Surrogate-model predictions for materials that may not exist (not calculations)

formula & space group & functional & universal elastic anisotropy (AU) \\
\hline
Hf2NbAl9Ir12 & P1 & ML-r2SCAN meta-GGA & 0.275 \\
Rb2CuO2 & I4/mmm, No. 139 & ML-r2SCAN+U+rVV10 & 1.99 \\
Sr2Rh2Al3 & C2/m, No. 12 & ML-r2SCAN meta-GGA & 1.40 \\
CaCu3Zr4O12 & Im-3, No. 204 & ML-r2SCAN meta-GGA & 0.179 \\
Zr6TiInCu4Ge4C3 & P4/mmm, No. 123 & ML-r2SCAN meta-GGA & 0.218 \\
CuNb2S4 & P1, No. 1 & ML-r2SCAN meta-GGA & 1.44 \\
CuGa5 & I4/mcm & ML-r2SCAN meta-GGA & 0.42 \\
La2MgIn6Pd6Pt4 & P-1, No. 2 & ML-r2SCAN meta-GGA & 0.60 \\
KTi5Te10 & P-1 & ML-r2SCAN+rVV10 & 1.92 \\
SrIn(PSe4)2 & C2/m, No. 12 & ML-r2SCAN meta-GGA & 2.63 \\
SrPtZn4 & Cmcm, No. 63 & ML-r2SCAN meta-GGA & 1.26 \\
Li2VO(SeO4)2 & C2/m, No. 12 & ML-r2SCAN+U & 1.83 \\
Hf3AlTiS7 & P-1, No. 2 & ML-r2SCAN meta-GGA & 0.46 \\
FeIr7Si2 & I4/mmm, No. 139 & ML-r2SCAN meta-GGA & 0.39 \\
WCo4 & I4/mmm, No. 139 & ML-r2SCAN meta-GGA & 1.14 \\
TaVCu19Ge3 & P-4m2, No. 115 & ML-r2SCAN meta-GGA & 0.75 \\
La2ZnMnO6 & C2/m, No. 12 & ML-r2SCAN+U & 2.75 \\
Li2PdSi & P-3m1, No. 164 & ML-r2SCAN meta-GGA & 1.31 \\
YSbSe & Pnma, No. 62 & ML-r2SCAN meta-GGA & 0.38 \\
CaNb8O16 & P-1, No. 2 & ML-r2SCAN+U & 0.43 \\
Y3CuGa2Al3 & P-62m, No. 189 & ML-r2SCAN meta-GGA & 0.58 \\
NaLiB4O7 (lithium sodium tetraborate) & Fdd2, No. 43 & ML-r2SCAN meta-GGA & 1.30 \\
GeSi7 & I-42m, No. 121 & ML-r2SCAN meta-GGA & 0.213 \\
RuRhSn4 & I4/mcm, No. 140 & ML-r2SCAN meta-GGA & 0.237 \\